Estimates, from a fitted model

Columns: ML-estimated energy gap [eV]; ML-estimated bulk modulus [GPa]; ML-estimated ΔH_f [eV per atom]; ML-estimated T_m [K]
Ag1.8Na0.2O3, 1.1, 110, -0.22, 973
Cs0.99Rb0.01, 3.6, 1.99, -0.09, 292
ZrO0.03S1.97, 1.8, 37.0, -1.79, 1652
Sm2ZnS4, 2.7, 66, -1.94, 1657
BaNb2S6, 1.5, 43.1, -1.35, 1440
NaSiSbS4, 2.5, 22.1, -0.80, 862
AsAg6BrO5, 1.7, 68, -0.59, 983
Dy0.9Yb0.1V2BiO8, 2.7, 112, -2.55, 1580
Ru4I2O5, 0.63, 76, -0.88, 1312
K3NaCr2O7.6S0.4, 2.2, 35.6, -2.10, 1111
K2PtO3, 1.4, 68, -1.26, 1187
Co2.9V0.1O4, 1.5, 206, -1.40, 1764
CsAlSn2S6 (R-3m), 2.7, 23.8, -0.96, 1116
Na2Sb2P6S19, 2.4, 18.6, -0.44, 744
Cs7W3Br19, 1.4, 12.1, -1.38, 839
Hg0.8Mn0.2Cl2, 3.7, 18.0, -0.94, 566
Ag2AlGaTe4, 1.7, 42.7, -0.38, 1052
CaTa3Ga3CO15, 4.5, 147, -2.66, 1585
In2Os, 0.13, 136, 0.01, 1511
LiTaCu2S4, 2.9, 29.0, -0.92, 1211
YbTmH6, 1.9, 69, -0.59, 1133
CsNdTe3O8, 3.4, 39.7, -1.85, 1186
Mg3(AsS4)2, 2.5, 35.9, -0.86, 1009
Mg1.2Zn1.8As2, 1.2, 60, -0.50, 1433